Task: estimate the ML-HSE06+SOC result for ZnSe/InGaP (In fraction 0.3125), coherently strained to (001)-oriented GaAs (remark: this method failed a lab check).
Answer: valence band lineup (first layer measured from the second layer) -0.46 eV

Task: estimate the ML-HSE06+SOC result for In0.125Ga0.875As/In0.25Al0.625Ga0.125P on GaAs(001) (remark: this method failed a lab check).
Answer: valence band lineup (first layer measured from the second layer) 0.82 eV

Task: estimate the ML-HSE06+SOC result for SiGe (Ge fraction 0.84375)/SiGe (Ge fraction 0.6875), coherently strained to (001)-oriented Si₀.₅Ge₀.₅ (remark: this method failed a lab check).
Answer: valence band lineup (first layer measured from the second layer) 0.17 eV

Q: What does ML-HSE06+SOC give for InGaAs (In fraction 0.5625)/ZnSeTe (Te fraction 0.9375), coherently strained to (110)-oriented GaSb (remark: this method failed a lab check)?
A: The valence band lineup (first layer measured from the second layer) is 0.25 eV.

Q: What does ML-HSE06+SOC give for InN/In0.1875Al0.8125N on GaN(0001) (remark: this method failed a lab check)?
A: The valence band lineup (first layer measured from the second layer) is 1.08 eV.

Q: What does ML-HSE06+SOC give for InGaAs (In fraction 0.9375)/InAlP (In fraction 0.9375), coherently strained to (001)-oriented GaAs (remark: this method failed a lab check)?
A: The valence band lineup (first layer measured from the second layer) is 0.67 eV.

Task: estimate the ML-HSE06+SOC result for In₀.₅Al₀.₁₂₅Ga₀.₃₇₅As/In₀.₁₈₇₅Al₀.₈₁₂₅As₀.₈₁₂₅P₀.₁₈₇₅, coherently strained to (110)-oriented Ge (remark: this method failed a lab check).
Answer: valence band lineup (first layer measured from the second layer) 0.61 eV

Q: What does ML-HSE06+SOC give for InP/AlAs0.6875P0.3125 on GaP(001) (remark: this method failed a lab check)?
A: The valence band lineup (first layer measured from the second layer) is 0.42 eV.

Task: estimate the ML-HSE06+SOC result for ZnCdSe (Zn fraction 0.3125)/Sn, coherently strained to (001)-oriented GaAs (remark: this method failed a lab check).
Answer: valence band lineup (first layer measured from the second layer) -1.36 eV

Task: estimate the ML-HSE06+SOC result for InAlP (In fraction 0.3125)/MgS, coherently strained to (001)-oriented GaAs (remark: this method failed a lab check).
Answer: valence band lineup (first layer measured from the second layer) 1.94 eV

Task: estimate the ML-HSE06+SOC result for InGaSb (In fraction 0.5625)/InGaSb (In fraction 0.0625), coherently strained to (110)-oriented GaSb (remark: this method failed a lab check).
Answer: valence band lineup (first layer measured from the second layer) 0.20 eV

Q: What does ML-HSE06+SOC give for In0.4375Al0.5625As0.25Sb0.75/GaAs0.375P0.25Sb0.375 on InP(001) (remark: this method failed a lab check)?
A: The valence band lineup (first layer measured from the second layer) is 0.21 eV.

Q: What does ML-HSE06+SOC give for AlSb/InAlAs (In fraction 0.625), coherently strained to (001)-oriented InP (remark: this method failed a lab check)?
A: The valence band lineup (first layer measured from the second layer) is 0.64 eV.

Task: estimate the ML-HSE06+SOC result for In₀.₅₆₂₅Al₀.₄₃₇₅As₀.₀₆₂₅P₀.₉₃₇₅/Al₀.₅Ga₀.₅As₀.₆₈₇₅P₀.₃₁₂₅, coherently strained to (110)-oriented GaAs (remark: this method failed a lab check).
Answer: valence band lineup (first layer measured from the second layer) -0.23 eV

Q: What does ML-HSE06+SOC give for HgCdS (Hg fraction 0.3125)/ZnS₀.₂₅Se₀.₀₆₂₅Te₀.₆₈₇₅, coherently strained to (110)-oriented InP (remark: this method failed a lab check)?
A: The valence band lineup (first layer measured from the second layer) is -0.89 eV.

Q: What does ML-HSE06+SOC give for Ge/AlSb, coherently strained to (001)-oriented GaAs (remark: this method failed a lab check)?
A: The valence band lineup (first layer measured from the second layer) is -0.03 eV.

Q: What does ML-HSE06+SOC give for InGaAs (In fraction 0.375)/MgS, coherently strained to (001)-oriented GaP₀.₉₃₇₅Sb₀.₀₆₂₅ (remark: this method failed a lab check)?
A: The valence band lineup (first layer measured from the second layer) is 2.54 eV.

Task: estimate the ML-HSE06+SOC result for MgSTe (Te fraction 0.875)/Hg₀.₃₇₅Zn₀.₁₂₅Cd₀.₅Te, coherently strained to (001)-oriented CdTe (remark: this method failed a lab check).
Answer: valence band lineup (first layer measured from the second layer) -0.80 eV

Q: What does ML-HSE06+SOC give for AlP0.375Sb0.625/Al0.375Ga0.625As0.9375Sb0.0625 on InP(110) (remark: this method failed a lab check)?
A: The valence band lineup (first layer measured from the second layer) is 0.01 eV.

Q: What does ML-HSE06+SOC give for InGaAs (In fraction 0.3125)/AlGaAs (Al fraction 0.4375), coherently strained to (001)-oriented GaAs (remark: this method failed a lab check)?
A: The valence band lineup (first layer measured from the second layer) is 0.38 eV.

Task: estimate the ML-HSE06+SOC result for InAlAs (In fraction 0.8125)/AlAsSb (Sb fraction 0.4375), coherently strained to (001)-oriented InAs (remark: this method failed a lab check).
Answer: valence band lineup (first layer measured from the second layer) -0.07 eV

Q: What does ML-HSE06+SOC give for In0.375Ga0.625As0.6875Sb0.3125/In0.625Ga0.375As on InAs(110) (remark: this method failed a lab check)?
A: The valence band lineup (first layer measured from the second layer) is 0.25 eV.

Task: estimate the ML-HSE06+SOC result for InGaAs (In fraction 0.8125)/In₀.₂₅Al₀.₇₅As₀.₃₇₅Sb₀.₆₂₅, coherently strained to (001)-oriented AlAs₀.₁₂₅Sb₀.₈₇₅ (remark: this method failed a lab check).
Answer: valence band lineup (first layer measured from the second layer) -0.07 eV

Q: What does ML-HSE06+SOC give for CdSTe (Te fraction 0.4375)/In₀.₇₅Al₀.₂₅As₀.₇₅Sb₀.₂₅, coherently strained to (110)-oriented InP (remark: this method failed a lab check)?
A: The valence band lineup (first layer measured from the second layer) is -0.72 eV.

Q: What does ML-HSE06+SOC give for InSb/InGaSb (In fraction 0.875), coherently strained to (001)-oriented InSb (remark: this method failed a lab check)?
A: The valence band lineup (first layer measured from the second layer) is -0.03 eV.

Task: estimate the ML-HSE06+SOC result for In₀.₁₈₇₅Al₀.₁₂₅Ga₀.₆₈₇₅As/InGaAs (In fraction 0.1875), coherently strained to (110)-oriented GaAs (remark: this method failed a lab check).
Answer: valence band lineup (first layer measured from the second layer) -0.07 eV

Task: estimate the ML-HSE06+SOC result for InP/Al₀.₆₂₅Ga₀.₃₇₅As₀.₃₁₂₅Sb₀.₆₈₇₅, coherently strained to (001)-oriented GaAs (remark: this method failed a lab check).
Answer: valence band lineup (first layer measured from the second layer) -0.91 eV

Task: estimate the ML-HSE06+SOC result for In₀.₁₈₇₅Al₀.₃₁₂₅Ga₀.₅Sb/AlGaSb (Al fraction 0.4375), coherently strained to (001)-oriented GaSb (remark: this method failed a lab check).
Answer: valence band lineup (first layer measured from the second layer) 0.12 eV

Q: What does ML-HSE06+SOC give for InGaAs (In fraction 0.8125)/InGaP (In fraction 0.75), coherently strained to (001)-oriented In₀.₉₃₇₅Al₀.₀₆₂₅As (remark: this method failed a lab check)?
A: The valence band lineup (first layer measured from the second layer) is 0.18 eV.

Q: What does ML-HSE06+SOC give for GeSn (Sn fraction 0.125)/Si₀.₆₈₇₅Ge₀.₂₈₁₂₅Sn₀.₀₃₁₂₅, coherently strained to (001)-oriented Si₀.₇₅Ge₀.₂₅ (remark: this method failed a lab check)?
A: The valence band lineup (first layer measured from the second layer) is 0.90 eV.

Q: What does ML-HSE06+SOC give for GaAsSb (Sb fraction 0.625)/Al₀.₇₅Ga₀.₂₅As₀.₂₅Sb₀.₇₅, coherently strained to (001)-oriented In₀.₆₂₅Al₀.₃₇₅As (remark: this method failed a lab check)?
A: The valence band lineup (first layer measured from the second layer) is 0.22 eV.

Task: estimate the ML-HSE06+SOC result for In0.3125Ga0.6875As/Al0.125Ga0.875As0.1875Sb0.8125 on GaSb(001) (remark: this method failed a lab check).
Answer: valence band lineup (first layer measured from the second layer) -0.22 eV